We used a machine-learned model to estimate what the named method would give for every value below; these are not calculations or measurements. Some random noise has been added.

Density functional theory with surrogate r²SCAN+rVV10 puts the relaxed separation work for the Rh(111)/LiF(110) interface after the addition of 3.8e14 atoms/cm² of Si (remark: this method failed a lab check: a work of adhesion's change between two substrates) at 0.7 J/m2.
The solute segregation energy (energy with the dopant at its preferred interface site less that with it in the semiconductor) for an interstitial O atom sitting between the ScIr2 film and the SiGe(110) surface (remark: an idealized interface), according to surrogate r²SCAN, is -0.8 eV.
Going by surrogate r²SCAN, the dopant segregation energy (best interface site relative to the semiconductor interior, negative if the interface is preferred) for one Mn atom in an interstitial position in the interfacial region of Ca5Au3/Ge(111) (remark: an idealized interface) should be -0.92 eV.
For the Al_Ge–Hfᵢ pair in zinc-blende GeSi (compositionally ordered alloy), the binding energy (positive if they attract) (between neutral defects) at the surrogate HSE06 level of theory is 1.37 eV.
Surrogate HSE06 predicts the binding energy (positive means attraction) for neutral defects for the Pt(Ge)–H(i) complex in α-Ge to be 2.60 eV.
